Properties predicted by machine learning for possibly hypothetical materials.

[ML-r2SCAN+rVV10] amorphous Sn38In33Si29 oxide (remark: a learned potential made the glass): mass density = 5.44 g/cm³
[ML-r²SCAN] BiAu2 (space group I4/mmm, no. 139) (remark: without LO-TO splitting): top zone-centre optical mode = 130 cm^-1
[ML-HSE06] BiTlNa2Cl6 (space group P-1, no. 2): predicted bandgap energy = 3.96 eV
[ML-r2SCAN with HSE06 band edges] VGe2 on top of ZnO(000-1) (remark: this method failed a lab check): Schottky barrier to the conduction band = 0.12 eV
[ML-HSE06+SOC] GaAs/In0.8125Ga0.1875As0.5625P0.4375 interface on a (001) InP substrate (remark: this method failed a lab check): conduction band offset (In0.8125Ga0.1875As0.5625P0.4375 relative to GaAs) = -0.14 eV
[ML-r2SCAN+rVV10] ZnO(11-20) with a TiTe2(0001) overlayer, lattice match 2 (remark: this method failed a lab check): ideal work of separation (W_sep) = 0.43 J m⁻²
[ML-r2SCAN+rVV10 with HSE06 band edges] monolayer WSSe (S side down) on PdTe2 (remark: this method failed a lab check): Schottky barrier to the conduction band = 0.77 eV
[ML-r²SCAN] Cu3(AsO4)2·H2O (space group C2/c, no. 15): enthalpy of formation = -1.07 eV per atom
[ML-r²SCAN] Y3La2Sb6 (space group C2/m, no. 12): B0 = 54 GPa
[ML-r2SCAN+rVV10] Cr3Mo2 (space group I4/mmm), (101) surface: work function Φ = 4.07 eV
[ML-r2SCAN+rVV10 with HSE06 band edges] TaN(11-20) [P-62m] on a NdSF(001) substrate (remark: this method failed a lab check; 4f levels left out): Schottky barrier to the conduction band = 0.43 eV
[ML-r2SCAN with hybrid band edges] Nd0.9B0.1O1.5/4H-SiC insulator-semiconductor interface (remark: a learned potential made the glass; this method failed a lab check; 4f levels left out): conduction band offset (Nd0.9B0.1O1.5 relative to 4H-SiC) = -0.01 eV
[ML-r²SCAN] Cr6BeSe10(211) surface (space group Fm-3m, no. 225): surface energy γ = 0.72 J m⁻²
[ML-r2SCAN+rVV10] Al(001) on NiGe(210) (MnP structure) (remark: this method failed a lab check): separation work = 2.23 J m⁻²
[ML-r²SCAN] CaLaPd (space group I4mm): B0 = 36.2 GPa
[ML-r²SCAN] AgVO5Se (space group Pbcm, no. 57): static relative permittivity = 19.2
[ML-r2SCAN+rVV10] amorphous Si45La35Zr20 oxide (remark: a learned potential made the glass): elastic modulus = 83 GPa
[ML-r²SCAN] Fe3La3Ca3Si4Ge2 (space group C2/m, no. 12): plasma energy ħω_p = 1.26 eV
[ML-r2SCAN+rVV10] melt-quenched amorphous 59ZrO2-41TiO2 (mol%) (remark: a learned potential made the glass): energy of formation = -3.52 eV per atom
[ML-r2SCAN+rVV10] Sc2Ag4Ge3Te8 (space group Cc): valence-band hole effective mass = 0.53 mₑ
[ML-r2SCAN+rVV10] single-layer InSe/Pb(111) interface: unrelaxed interfacial cleavage energy = 0.35 J m⁻²
[ML-r²SCAN] MgRu2O6 (space group P42/mnm): enthalpy of formation = -1.51 eV per atom
[ML-r2SCAN+rVV10] Na2Hf(OH)6 bilayer (remark: this method failed a lab check): work of adhesion (Wad) = 0.456 J m⁻²
[ML-r2SCAN+rVV10] melt-quenched amorphous 39.9Al2O3-43.4SiO2-16.8ZrO2 (mol%) (remark: a learned potential made the glass): mass density = 3.16 g/cm³